formula; space group; case; method; result
cubic GaAs(110) with a cubic FeCo(110) overlayer; -; -; ML-r2SCAN+rVV10; dipole-induced potential shift at the interface 0.7 eV
Ba₂Zn₂SnGe; I4̄m2; -; ML-DFT (r2SCAN); R(450 nm) 43 %
PbHfCl₆; R3̄; -; ML-r2SCAN+rVV10; F_vib including zero-point energy at 200 K -7 meV per atom
In₆NTe₅; C2/m; -; ML-r2SCAN+rVV10; unscreened intraband plasma energy 3.1 eV
BaB2C2; P4/mbm; (101) surface; ML-DFT (r2SCAN); mean tensile surface stress (τ_11 + τ_22)/2 0.5 N/m
BaAu₄Zn; C2/m; -; ML-DFT (r2SCAN); resistivity–mean free path product along the best axis 18 ×10⁻¹⁶ Ω m²
YAgSe2; P3m1; -; ML-DFT (r2SCAN); bulk modulus divided by modulus of rigidity 4.2
Ag₂HgScF₇; Imm2; -; ML-r2SCAN shifted to the HSE06 gap; n (E ∥ c, λ = 589 nm) 1.7
Y₃RhAg₃Si₂; P6̄2m; -; ML-DFT (r2SCAN); predicted E_gap with SO coupling 0.0 eV
Ca₅Al₇CoAg₂P₄Pd; Amm2; -; ML-DFT (r2SCAN); total density of states (TDOS) at E_F 0.26 per eV per atom
CaMg15Ag4Ge2Pt2; P-3m1; -; ML-DFT (r2SCAN); resistivity–mean free path product along the best axis 18 ×10⁻¹⁶ Ω m²
Sr4MgAl2Ga6Rh; Cmmm; -; ML-DFT (r2SCAN); VLT (10 nm film) 25 %